{"formula": "IrGa/SiGe(110) Schottky contact", "xc": "ML-r²SCAN with HSE06 band edges", "remark": "this method failed a lab check", "electron barrier [eV]": 0.78}
{"formula": "ScNiSi on Ge(110)", "xc": "ML-r²SCAN with HSE06 band edges", "remark": "this method failed a lab check", "electron barrier [eV]": 0.43}
{"formula": "Ni2In3/InAlP2(001) Schottky contact", "xc": "ML-r²SCAN with HSE06 band edges", "remark": "this method failed a lab check", "electron barrier [eV]": 1.18}
{"formula": "TiIr on O-terminated diamond(111)", "xc": "ML-r²SCAN with HSE06 band edges", "remark": "this method failed a lab check", "electron barrier [eV]": 3.56}
{"formula": "TiIr/InGaP2(001) Schottky contact", "xc": "ML-r²SCAN with HSE06 band edges", "remark": "this method failed a lab check", "electron barrier [eV]": 0.66}
{"formula": "Ca2N/F-terminated diamond(100) Schottky contact", "xc": "ML-r²SCAN with HSE06 band edges", "remark": "this method failed a lab check", "electron barrier [eV]": 0.57}
{"formula": "MoP on CdTe(001)", "xc": "ML-r²SCAN with HSE06 band edges", "remark": "this method failed a lab check", "electron barrier [eV]": 0.50}
{"formula": "Zr3Si2/AlAs(001) Schottky contact", "xc": "ML-r²SCAN with HSE06 band edges", "remark": "this method failed a lab check", "electron barrier [eV]": 0.74}